Output of a DFT surrogate for materials that may not exist:

ML-DFT (r2SCAN) run on intermetallic VCoAgSn [P4mm, no. 99] finished: shear modulus = 46.2 GPa